# Properties predicted by machine learning for materials that may not exist (not first-principles results)

Calculations on the PbS (110) surface [Fm-3m, #225] with ML-r2SCAN meta-GGA yield a predicted surface bandgap E_g of 0.63 eV.

Calculations on the GaCo2BiO5 (010) surface [Cmcm, #63] with ML-r²SCAN+U yield a predicted surface bandgap E_g of 1.87 eV.

Calculations on the (10-10) surface of Ba3In3Ge2SbO14 [P321] with ML-r2SCAN meta-GGA yield a predicted surface bandgap E_g of 2.29 eV.

With ML-r²SCAN+U+rVV10, we obtain for the Ta2RbO2Cl7 (001) surface [C2/c, #15] a predicted surface bandgap E_g of 3.56 eV.